Surrogate-model predictions

According to ML-predicted r2SCAN+rVV10, Mo2C(010) grown on LuMg(111) has a work per unit area to separate the interface into two free surfaces of 3.98 J/m^2.
According to ML-predicted r2SCAN+rVV10, Pbcn W2C(010) on C2/c CaAl4O7(100) (remark: this method failed a lab check: work of separation) has a work per unit area to separate the interface into two free surfaces of 1.69 J/m^2.
At the ML-predicted r2SCAN+rVV10 level, Ir(001) on BN(0001) (layered boron nitride structure) (remark: this method failed its lab check) shows a reversible work per unit area to separate the interface into two free surfaces of 0.57 J/m^2.
At the ML-predicted r2SCAN+rVV10 level, the Y(0001)/CaMoO4(112) interface (remark: this method failed a lab check: a work of adhesion's change between two substrates) shows a reversible work per unit area to separate the interface into two free surfaces of 2.96 J/m^2.
According to ML-predicted r2SCAN+rVV10, TaIr3(100) grown on TaNi3(010) has a work per unit area to separate the interface into two free surfaces of 5.37 J/m^2.
According to ML-predicted r2SCAN+rVV10, Tl(10-11) grown on FeB(110) has a work per unit area to separate the interface into two free surfaces of 1.34 J/m^2.
According to ML-predicted r2SCAN+rVV10, CoPt(100) grown on SrNb2O6(010) (remark: this method failed a lab check: work of separation) has a work per unit area to separate the interface into two free surfaces of 1.43 J/m^2.
According to ML-predicted r2SCAN+rVV10, Mg(0001) grown on Rb2Te(111) (remark: this method failed a lab check: work of separation) has a work per unit area to separate the interface into two free surfaces of 0.31 J/m^2.
According to ML-predicted r2SCAN+rVV10, LaZn5(10-10) grown on KInTe2(110) (remark: this method failed a lab check: work of separation) has a work per unit area to separate the interface into two free surfaces of 1.54 J/m^2.
According to ML-predicted r2SCAN+rVV10, Pt2Ge3(201) grown on AuZn(100) has a work per unit area to separate the interface into two free surfaces of 2.15 J/m^2.
According to ML-predicted r2SCAN+rVV10, CaTi2O4(001) grown on Cu2GeTe3(121) has a work per unit area to separate the interface into two free surfaces of 1.34 J/m^2.
According to ML-predicted r2SCAN+rVV10, Ag2SO4(001) grown on CuInSe2(103) has a work per unit area to separate the interface into two free surfaces of 0.92 J/m^2.
According to ML-predicted r2SCAN+rVV10, Ti2N(110) grown on YPd3(100) has a work per unit area to separate the interface into two free surfaces of 4.74 J/m^2.
At the ML-predicted r2SCAN+rVV10 level, Fm-3m ZrC(100) on Pbam Ca2SnO4(101) (remark: this method failed a lab check: work of separation) shows a work per unit area to separate the interface into two free surfaces of 1.27 J/m^2.
According to ML-predicted r2SCAN+rVV10, Cu3Au(100) grown on TaON(100) (remark: this method failed a lab check: work of separation) has a work per unit area to separate the interface into two free surfaces of 1.62 J/m^2.
According to ML-predicted r2SCAN+rVV10, Fm-3m NbC(100) on P212121 ZnO2H2(001) (remark: this method failed a lab check: work of separation) has a work per unit area to separate the interface into two free surfaces of 0.97 J/m^2.
According to ML-predicted r2SCAN+rVV10, HfH2(112) grown on NaF(100) (remark: this method failed a lab check: work of separation) has a work per unit area to separate the interface into two free surfaces of 1.13 J/m^2.
At the ML-predicted r2SCAN+rVV10 level, PdAs2(100) grown on BPO4(100) (remark: this method failed a lab check: work of separation) shows a work per unit area to separate the interface into two free surfaces of 0.27 J/m^2.
At the ML-predicted r2SCAN+rVV10 level, Y2Ti2O7(100) grown on wurtzite CuI(11-20) shows a work per unit area to separate the interface into two free surfaces of 0.64 J/m^2.
According to ML-predicted r2SCAN+rVV10, Ti3AlN(110) grown on LiCoO2(10-14) (remark: this method failed a lab check: work of separation) has a work per unit area to separate the interface into two free surfaces of 3.91 J/m^2.
At the ML-predicted r2SCAN+rVV10 level, Gd2BiO2(103) grown on CaMg2N2(0001) (remark: this method failed a lab check: work of separation) shows a work per unit area to separate the interface into two free surfaces of 0.86 J/m^2.
According to ML-predicted r2SCAN+rVV10, TiSi(110) grown on NdZn(100) has a work per unit area to separate the interface into two free surfaces of 2.57 J/m^2.
At the ML-predicted r2SCAN+rVV10 level, DyCl3(010) grown on KN3(112) shows a work per unit area to separate the interface into two free surfaces of 0.29 J/m^2.
According to ML-predicted r2SCAN+rVV10, Ta2C(01-11) grown on Zr3Te(101) has a work per unit area to separate the interface into two free surfaces of 3.17 J/m^2.